Surrogate-model predictions

According to ML-r2SCAN, S hopping between interstitial positions in cubic InP (indium phosphide) (space group F-43m) (zinc-blende, 2+ charge state) has a migration barrier of 1.29 eV.
According to ML-estimated r2SCAN, Mo hopping between interstitial positions in monoclinic ZrO2 (zirconia) (space group P2_1/c) (monoclinic, 1+ charge state) has a migration barrier of 2.69 eV.
According to ML-HSE06, the Se-Si pair (Se_{C}–Si_{C}) in 4H-silicon carbide (remark: shallow levels aren't counted) has a charge-state transition level (+2/+1) under the CBM of 0.66 eV.
According to ML-predicted HSE06, the Li-Na pair (Li_{i}–Na_{i}) in orthorhombic HfO2 (hafnium oxide) (space group Pca2_1) has an E_bind (energy cost of separating the pair) for (Li_{i}-Na_{i})^{-2} formed from Li_{i}^{-1} + Na_{i}^{-1} of 0.45 eV.
At the ML-predicted HSE06 level, interstitial Cl next to interstitial Cu in diamond cubic Si (space group Fd-3m) shows an E_bind (energy cost of separating the pair) for Fermi energy at mid-gap of 0.05 eV.
According to ML-HSE06, the S-Y pair (S_{O}–Y_{Zr}) in monoclinic ordered Hf0.5Zr0.5O2 (space group Pc) (ordered mixed crystal) has an E_bind (energy cost of separating the pair) for neutral pair from neutral constituents of 1.28 eV.
According to surrogate HSE06, the As-Sr pair (As_{Cu}–Sr_{Cu}) in cuprite (cuprous oxide) has an E_bind (energy cost of separating the pair) for (As_{Cu}-Sr_{Cu})^{+1} formed from As_{Cu}^{0} + Sr_{Cu}^{+1} of 0.46 eV.
At the surrogate r2SCAN level, Co hopping between interstitial positions in monoclinic Ga2O3 (gallium oxide) (space group C2/m) (β-phase, neutral charge state) shows a migration barrier of 0.09 eV.
At the surrogate HSE06 level, the Be-La pair (Be_{In}–La_{In}) in bixbyite indium oxide (remark: shallow levels aren't counted) shows a charge-state transition level (0/−1) referenced to the VBM of 1.32 eV.
At the estimated HSE06 level, the N-C pair (N_{O}–C_{i}) in sapphire (alumina) (remark: shallow levels aren't counted) shows a charge-state transition level (+3/+1) referenced to the VBM of 2.63 eV.
At the ML-estimated r2SCAN level, In migration by the interstitial mechanism in LiTaO3 (space group R3c) (rhombohedral, charge +1) shows a migration barrier of 1.14 eV.
At the ML-HSE06 level, the Al-N pair (Al_{Si}–N_{i}) in α-quartz silica (space group P3_221) shows an E_bind (energy cost of separating the pair) for (Al_{Si}-N_{i})^{-1} formed from Al_{Si}^{-1} + N_{i}^{0} of 0.19 eV.